Calculated results with some random noise added

Crystal, Space group, System, Theory, Remark, Result
monoclinic Ga2O3, -, aluminum–calcium defect pair (Al_{Ga}–Ca_{Ga}), approximate HSE, -, "pair binding energy for n-type limit, EF = Ec (energy released on pairing) -0.08 eV"
monoclinic ZrO2, -, nitrogen–strontium defect pair (N_{O}–Sr_{Zr}), approximate HSE, -, pair binding energy for N_{O}^+ + Sr_{Zr}^2- → (N_{O}–Sr_{Zr})^- (energy released on pairing) 0.89 eV
MgO, -, substitutional gallium impurity at the magnesium site (Ga_{Mg}), approximate HSE, -, (+/-) charge transition level above the VBM 5.61 eV
HfSiO4, "I41/amd, no. 141", titanium–vacancy defect pair (Ti_{Hf}–V_{Hf}), approximate HSE, -, (0/2-) charge transition level above the VBM 1.54 eV
HfZrO4, "Pc, no. 7", "gallium–yttrium defect pair (Ga_{Hf}–Y_{Hf}), ordered alloy", approximate HSE, -, (-/2-) charge transition level above the VBM 1.09 eV
α-Al2O3, "R-3c, no. 167", carbon–titanium defect pair (C_{O}–Ti_{Al}), approximate HSE, C_O–Ti_Al(+4) may not be converged, pair binding energy for C_{O}^3+ + Ti_{Al}^+ → (C_{O}–Ti_{Al})^4+ (energy released on pairing) -0.92 eV
GaN, -, silicon–fluorine defect pair (Si_{Ga}–F_{i}), approximate HSE, Si_Ga–F_i(+2) can rearrange into a lower defect; F_i can rearrange into a lower defect, pair binding energy for Si_{Ga}^+ + F_{i}^+ → (Si_{Ga}–F_{i})^2+ (energy released on pairing) -0.72 eV
AlN, -, scandium–silicon defect pair (Sc_{Al}–Si_{Al}), approximate HSE, -, (0/-) charge transition level above the VBM 5.65 eV
HfO2, "Pca21, no. 29", "diffusion of the Ti_{Hf}-V_{Hf} complex, polar orthorhombic, -4 charge state", approximate r²SCAN, -, migration barrier height along [0 0 1] 2.4 eV
GaAs, -, beryllium–vacancy defect pair (Be_{Ga}–V_{Ga}), approximate HSE, Be_Ga–v_Ga can rearrange into a lower defect; v_Ga can rearrange into a lower defect, pair binding energy for Be_{Ga}^- + V_{Ga}^2- → (Be_{Ga}–V_{Ga})^3- (energy released on pairing) -0.37 eV
zinc-blende SiGe, -, "boron–vacancy defect pair (B_{Ge}–V_{Ge}), ordered alloy", approximate HSE, B_Ge–v_Ge(0) can rearrange into a lower defect; B_Ge–v_Ge(-1) can rearrange into a lower defect, (0/-) charge transition level above the VBM 0.5 eV
2H-WS2, "P63/mmc, no. 194", vacancy–hydrogen defect pair (V_{S}–H_{i}), approximate HSE, -, (+/0) charge transition level above the VBM 0.53 eV
zinc-blende InP, F-43m, O on P's site next to Se on P's site, approximate HSE, the host may rearrange around O_P–Se_P(0), (2+/0) charge transition level above the VBM 0.83 eV
diamond (C), -, oxygen–sulfur defect pair (O_{C}–S_{C}), approximate HSE, O_C–S_C(0) has rearranged away from the named sites, pair binding energy for neutral defects (energy released on pairing) 5.89 eV
hexagonal La2O3, -, nitrogen–nitrogen defect pair (N_{O}–N_{O}), approximate HSE, the host may rearrange around N_O(+2); the host may rearrange around N_O(+1); a level of N_O–N_O may be missing, pair binding energy for N_{O}^+ + N_{O}^2+ → (N_{O}–N_{O})^3+ (energy released on pairing) 4.3 eV
Si, -, gold–antimony defect pair (Au_{Si}–Sb_{Si}), approximate HSE, -, pair binding energy for Au_{Si}^- + Sb_{Si}^+ + e⁻ → (Au_{Si}–Sb_{Si})^- (energy released on pairing) 1.2 eV
alpha-quartz SiO2, -, carbon–nitrogen defect pair (C_{O}–N_{O}), approximate HSE, -, pair binding energy for C_{O}^+ + N_{O}^0 → (C_{O}–N_{O})^+ (energy released on pairing) 4.29 eV
SiC, F-43m, "Ti migration by the interstitial mechanism, 3C, charge +4", approximate r²SCAN, -, 3D migration barrier 3.61 eV
CaF2, Fm-3m, Na on Ca's site next to Y on Ca's site, approximate HSE, the host may rearrange around Na_Ca–Y_Ca(-2); the host may rearrange around Y_Ca(-1), pair binding energy for Na_{Ca}^- + Y_{Ca}^- → (Na_{Ca}–Y_{Ca})^2- (energy released on pairing) -0.13 eV
Si2N2O, "Cmc21, no. 36", "diffusion of interstitial magnesium, orthorhombic, +2 charge state", approximate HSE, -, migration barrier height along [0 0 1] 0.72 eV
Sc2O3, Ia-3, "Mn migration by the interstitial mechanism, bixbyite, charge +2, unpaired electrons: 5", approximate r²SCAN, -, 3D migration barrier 0.86 eV
c-In2O3, -, aluminum–silicon defect pair (Al_{In}–Si_{In}), approximate HSE, -, pair binding energy for Al_{In}^0 + Si_{In}^+ → (Al_{In}–Si_{In})^+ (energy released on pairing) 0.07 eV
SnO2, "P42/mnm, no. 136", "diffusion of interstitial chlorine, rutile, +1 charge state", approximate r²SCAN, -, migration barrier height along [0 0 1] 0.82 eV
tetragonal SrTiO3, I4/mcm, La on Sr's site next to Sc on Ti's site, approximate HSE, "sensitive to the host's soft mode; the perfect host can distort, which the reference lacks", "pair binding energy for n-type limit, EF = Ec (energy released on pairing) -0.17 eV"